formula & symmetry & case & theory & remark & result \\
\hline
In0.3125Al0.6875P/Al0.875Ga0.125As on GaP(001) & - & - & ML-HSE06 with spin–orbit coupling & this method failed a lab check & electron barrier from the first layer into the second 0.05 eV \\
Ta8Te3S12O & I4/mcm, no. 140 & - & ML-r2SCAN+rVV10, quasi-harmonic to first order & - & mean linear thermal expansion at 300 K by r2SCAN 10.8 10⁻⁶/K \\
Ba4InSbO8 & Cmmm, no. 65 & neutral indium vacancy, under indium-rich conditions & ML-r²SCAN & - & formation energy 7.69 eV \\
Sc12Be2Al3Co3B19 & Cmm2, no. 35 & - & ML-r²SCAN & - & formation energy -0.73 eV/atom \\
Pnma TiSi(110) on Fd-3m C(110), coincidence cell 3 & - & - & ML-r2SCAN+rVV10 & this method failed a lab check & work of separation 3.66 J/m² \\
W & Pm-3n & dilute Sr solute & ML-r²SCAN & - & heat of solution from its element 6.52 eV \\
molybdenum ditelluride & R3m, no. 160 & tellurium antisite on the molybdenum site, growth conditions giving the lowest defect formation energy & ML-r2SCAN+rVV10 with HSE06 band edges & further charges may be stable & formation energy with Fermi level in mid gap 3.02 eV \\
ZnIn6NiBi12 & P4/mmm & - & ML-r2SCAN+rVV10 & - & shear modulus 9.8 GPa \\
a-Sm0.8Ta0.2O1.7/GaN insulator-semiconductor interface & - & - & ML-r2SCAN with hybrid band edges & a learned potential made the glass; this method failed a lab check; 4f levels left out & electron barrier 1.53 eV \\
Ag7Zn2Al3 & P2/m, no. 10 & - & ML-r²SCAN & - & plasma frequency 6.35 eV \\
KGaSiS4 & R3, no. 146 & - & ML-r²SCAN & - & bulk modulus 21.2 GPa \\
Eu2H2IBr & P4mm & - & ML-HSE & - & electronic permittivity 4.38 \\
monolayer WSe2 on In(101) & - & - & ML-r2SCAN+rVV10 with HSE06 band edges & this method failed a lab check & electron barrier 0.52 eV \\
glassy Se-S-Ge (28 at.% S and 27 at.% Ge, balance Se) & - & - & ML-r2SCAN+rVV10 & a learned potential made the glass & Young's modulus 13.2 GPa \\
amorphous SiO2/HfO2 with an oxide layer of 75% Mg and 25% Y & - & - & ML-r²SCAN & a learned potential made the glass; this method failed a lab check; the HfO2 is largely crystalline & threshold shift -0.366 V \\
K3Sr9Ni2C16 & P21, no. 4 & - & ML-HSE & - & predicted band gap 0.35 eV \\
IrGa/GaP(001) interface & - & - & ML-r2SCAN with HSE06 band edges & this method failed a lab check & electron barrier 1.22 eV \\
Sr3Y2Ga5Cu3Ni2P10 & R-3m, no. 166 & temperature: 300 & ML-r2SCAN+rVV10 & - & mean lattice thermal conductivity with one isotope of each element at 300 K by the Boltzmann equation in r2SCAN 4.1 W/(m K) \\
F-43m NbRuSb(110) on I4/mmm Ca4P2O(001) & - & - & ML-r2SCAN+rVV10 with HSE06 band edges & - & valence offset (film less substrate) 1.11 eV \\
Cd5Sn2Au2Br4O6 & R-3m & - & ML-r2SCAN+rVV10 & - & hole mass 1.58 m_e \\
TiYN & Pmn21, no. 31 & - & ML-r²SCAN & - & predicted band gap 0.00 eV \\
CsPbYI6 (0001) surface & P312, no. 149 & from the bulk band edges & ML-HSE & - & ionization energy 5.85 eV \\
BeIn2Te4 & P63mc, no. 186 & - & ML-r²SCAN & - & mean lattice thermal conductivity with one isotope of each element at 300 K by the Boltzmann equation in r2SCAN 3.23 W/(m K) \\
Ca4PbO6 & R-3c & (11-20) surface & ML-r²SCAN & - & surface energy 0.86 J/m2 \\